Learned estimates of DFT results for possibly hypothetical materials (not simulated directly):

crystal; space group; case; method; result
lead bismuth telluride PbBi6Te10; R-3m; temperature: 300 K; ML-r2SCAN+rVV10; lattice thermal conductivity without isotope scattering 1.25 W/mK
Sr2Ti5Ga2Bi5; Cm; -; ML-r2SCAN+rVV10; G 32.3 GPa